Machine-learning estimates, not calculations

| Formula | Symmetry | Case | Theory | Result |
|---|---|---|---|---|
| cubic diamond (C) | - | extra, interstitial Na atom beside a Si_C substitution | ML-predicted HSE06 | neutral-state association energy -0.18 eV |
| HfZrO4 | Pc | vacant O site next to substitutional Be on the Hf site, an ordered alloy | surrogate HSE06 | binding energy at E_F = the host's own trapped hole's level 1.26 eV |